Rough figures, taken from calculations and perturbed at random.

Evaluating the binding energy (positive if they attract) (between neutral defects) for substitutional Ge on the Al site paired with substitutional La on the Al site in alpha-aluminum(III) oxide with approximate HSE06 gives about 0.43 eV.
Our approximate HSE06 estimate of the binding energy (positive if they attract) (Ga_Sb(-2) + v_Sb(-1) → Ga_Sb–v_Sb(-3)) for Ga on Sb's site next to a vacancy of Sb in zinc-blende GaSb (F-43m) (remark: Ga_Sb–v_Sb(-3) can rearrange into a lower defect; the host may rearrange around Ga_Sb–v_Sb(-3); Ga_Sb–v_Sb can rearrange into a lower defect; v_Sb(-1) can rearrange into a lower defect; v_Sb can rearrange into a lower defect) is 0.37 eV.
For CaZrO3/AgNbO3, coherently strained to (001)-oriented KTaO3 (remark: this method failed a lab check: barrier for electrons), approximate dielectric-dependent hybrid + spin-orbit coupling gives the electron barrier from the first layer into the second as about -2.8 eV.
Going by approximate r²SCAN, the lowest energy found relative to the nearest pair (charge +1, 3.57 Å apart) for In on Hf's site next to a vacancy of O in monoclinic HfO2 (P21/c) should be about 0.65 eV.
